Surrogate-model predictions

formula & space group & system & method & remark & result \\
\hline
zinc oxide (ZnO) & - & defect pair of phosphorus incorporated on the oxygen sublattice and a zinc vacancy & surrogate HSE06 & - & association energy for P$_{O}^{0}$ + V$_{Zn}^{-2}$ → (P$_{O}$-V$_{Zn}$)$^{-2}$ (> 0 is attractive) 1.27 eV \\
monoclinic HfO2 & P21/c & As on O's site next to Ti on Hf's site & surrogate HSE06 & shallow levels aren't counted & (+5/+3) defect level above the top of the valence band 1.63 eV \\
magnesium oxide (MgO) & - & defect pair of calcium incorporated on the magnesium sublattice and nickel in an interstitial position & ML-estimated HSE06 & - & association energy for n-type limit, E$_{F}$ = E$_{c}$ (> 0 is attractive) 0.17 eV \\
Si$_{2}$N$_{2}$O & Cmc2$_{1}$ & defect pair of lutetium incorporated on the silicon sublattice and a silicon vacancy & ML-HSE06 & - & association energy for neutral defects (> 0 is attractive) 2.84 eV \\
Si & - & defect pair of a substitutional bromine impurity and iron in an interstitial position & ML-HSE06 & - & association energy for Br$_{Si}^{0}$ + Fe$_{i}^{0}$ → (Br$_{Si}$-Fe$_{i}$)$^{0}$ (> 0 is attractive) 0.78 eV \\
wurtzite BeO & - & As$_{i}$ diffusion, neutral & ML-r²SCAN & - & migration barrier 1.15 eV \\
gallium nitride (GaN) & - & defect pair of carbon incorporated on the gallium sublattice and manganese in an interstitial position & ML-estimated HSE06 & - & association energy for neutral defects (> 0 is attractive) 2.05 eV \\
zinc-blende GaAs & F-43m & Be on Ga's site next to Ti on Ga's site & estimated HSE06 & - & association energy for Be$_{Ga}^{-1}$ + Ti$_{Ga}^{+1}$ → (Be$_{Ga}$-Ti$_{Ga}$)$^{0}$ (> 0 is attractive) 0.28 eV \\
Al2O3 & C2/m & Te migration by the interstitial mechanism, θ-phase, charge 0 & ML-estimated r²SCAN & - & migration barrier 0.24 eV \\
BN & F-43m & defect pair of arsenic incorporated on the nitrogen sublattice and chlorine incorporated on the nitrogen sublattice & estimated HSE06 & - & association energy for p-type limit, E$_{F}$ = E$_{v}$ (> 0 is attractive) -1.02 eV \\
GaP & F-43m & Co migration by the interstitial mechanism, zinc-blende, charge +2 & ML-estimated r²SCAN & - & migration barrier 0.7 eV \\
monoclinic ZrO$_{2}$ & P2$_{1}$/c & defect pair of sulfur incorporated on the oxygen sublattice and tungsten incorporated on the zirconium sublattice & ML-HSE06 & - & association energy for S$_{O}^{+6}$ + W$_{Zr}^{+2}$ → (S$_{O}$-W$_{Zr}$)$^{+8}$ (> 0 is attractive) -1.89 eV \\
A-type La$_{2}$O$_{3}$ & - & defect pair of arsenic incorporated on the lanthanum sublattice and tantalum incorporated on the lanthanum sublattice & ML-estimated HSE06 & - & association energy for As$_{La}^{+2}$ + Ta$_{La}^{+2}$ → (As$_{La}$-Ta$_{La}$)$^{+4}$ (> 0 is attractive) 0.31 eV \\
wurtzite AlN & P63mc & Ti on Al's site next to interstitial Na & surrogate HSE06 & shallow levels aren't counted & (+2/+1) defect level above the top of the valence band 2.83 eV \\
α-quartz GeO2 & P3121 & interstitial H next to interstitial Li & surrogate HSE06 & shallow levels aren't counted & (+2/0) defect level above the top of the valence band 3.53 eV \\
cubic Y2O3 & Ia-3 & C on O's site next to Sn on Y's site & ML-predicted HSE06 & shallow levels aren't counted & (-1/-3) defect level above the top of the valence band 4.97 eV \\
zinc-blende SiGe & F-43m & O on Ge's site next to Sn on Ge's site, an ordered alloy & ML-estimated HSE06 & shallow levels aren't counted & (+1/0) defect level above the top of the valence band 0.3 eV \\
CaF2 & Fm-3m & Ge on Ca's site next to Zn on Ca's site & ML-HSE06 & shallow levels aren't counted & (-3/-4) defect level above the top of the valence band 8.66 eV \\
2H-MoS$_{2}$ & P6$_{3}$/mmc & defect pair of nitrogen incorporated on the sulfur sublattice and copper in an interstitial position & surrogate HSE06 & - & association energy for n-type limit, E$_{F}$ = E$_{c}$ (> 0 is attractive) 0.88 eV \\
alpha-quartz SiO2 & P3221 & Y on Si's site next to interstitial Cr & ML-estimated HSE06 & - & association energy for Y$_{Si}^{-1}$ + Cr$_{i}^{0}$ → (Y$_{Si}$-Cr$_{i}$)$^{-1}$ (> 0 is attractive) 0.66 eV \\
rhombohedral perovskite LaAlO$_{3}$ & - & defect pair of silicon incorporated on the aluminum sublattice and zirconium incorporated on the aluminum sublattice & ML-estimated HSE06 & - & association energy for Si$_{Al}^{+1}$ + Zr$_{Al}^{+1}$ → (Si$_{Al}$-Zr$_{Al}$)$^{+2}$ (> 0 is attractive) -0.02 eV \\
hafnium zirconium oxide (HfZrO$_{4}$) & Pc & defect pair of aluminum incorporated on the zirconium sublattice and germanium incorporated on the hafnium sublattice, ordered alloy phase & surrogate HSE06 & - & association energy for Al$_{Zr}^{0}$ + Ge$_{Hf}^{0}$ → (Al$_{Zr}$-Ge$_{Hf}$)$^{0}$ (> 0 is attractive) 0.34 eV \\
β-SiC & - & defect pair of chlorine incorporated on the silicon sublattice and ruthenium incorporated on the carbon sublattice & ML-predicted HSE06 & - & association energy for p-type limit, E$_{F}$ = E$_{v}$ (> 0 is attractive) -2.01 eV \\
zinc-blende ZnS & - & Br$_{i}$ diffusion, -1 charge state & estimated r²SCAN & - & migration barrier 0.73 eV \\